Estimates, from a fitted model

# ML-estimated hardness [GPa]; ML-estimated shear modulus [GPa]; ML-estimated Debye θ [K]
KTe2Bi = 0.73 15.8 166
CeSi3 = 4.53 61 413
Ga12O = 2.72 27.5 261
CePIr3 (Pm-3m, #221) = 7.9 76 244
Ti4Mn2O = 8.4 80 453
TmMoB4 = 23.1 185 719
Al0.3Ga0.7CoO3 = 16.1 102 616
EuTbCuS3 = 2.30 33.0 268
ErCrCl4 = 1.60 11.7 192
Sc2PCo2Pd4 = 6.4 60 302
Zr3GaO2 = 5.9 78 401
BaYb3B9S19 = 4.03 20.2 287
Hf5CuGa3 (P6_3/mcm, #193) = 6.0 70 284
Ba2YNbS6 = 2.80 30.8 276
VRh2 = 4.33 109 420
EuNb3B = 5.5 53 257
Ir0.93Pt0.03Cu0.0055Cs0.0045Te1.98S0.04In0.01 = 2.53 35.6 196
Rb4P3Pt3Se12 = 1.13 8.4 139
BaYCuS3 = 2.85 31.9 286
Hf3SiC2 (P6_3/mmc, #194) = 6.1 134 461
Hf0.5Nb0.5O2 = 11.2 89 484
La3CuGeTe7 = 2.85 22.9 197
Zr3Si = 9.5 63 312
Nb0.83Rh0.17 = 3.46 60 319
Lu2CdSn2 = 2.98 36.8 223
NbP4 = 9.0 76 484
SrErAgS3 (Cmcm, #63) = 2.26 31.9 263
Nb2.16Mn0.84 = 7.2 62 355
Al2.16Ga1.84SiC4 = 10.7 109 680
Ti0.82Te0.003Mg0.097Al1.08 (P4/mmm) = 3.61 70 547
YSi4Re = 11.1 101 494
gadolinium disulfide = 3.46 43.7 306